Output of a DFT surrogate for known or invented materials (not calculations).

When LaOs2/InGaP2 (001) is calculated with ML-r²SCAN, the interfacial energy γ is -1.48 J m-2.

When NbAl3/ZnTe (110) is calculated with ML-r²SCAN, the interfacial energy γ is 1.39 J m-2.

We ran ML-r²SCAN on PtBi/Si (110), with Mo segregation and found that its interfacial energy γ is 0.17 J m-2.

We ran ML-r²SCAN on Y5Ge3/diamond (001) and found that its interfacial energy γ is 3.54 J m-2.

We ran ML-r²SCAN on TaCr2/CdSe (0001) and found that its interfacial energy γ is 0.77 J m-2.

When Pt2Si/BAs (110) is calculated with ML-r²SCAN, the interfacial energy γ is 1.30 J m-2.

We ran ML-r²SCAN on Sr/diamond (111) and found that its interfacial energy γ is 3.20 J m-2.

We ran ML-r²SCAN on VN/CdTe (110) and found that its interfacial energy γ is 0.87 J m-2.